formula	functional	remark	conduction band discontinuity ΔEc (positive if higher in Si0.7Al0.3O0.74N0.74) [eV]
amorphous Si0.7Al0.3O0.74N0.74 on InP	ML-r2SCAN with hybrid band edges	a learned potential made the glass; this method failed a lab check	3.28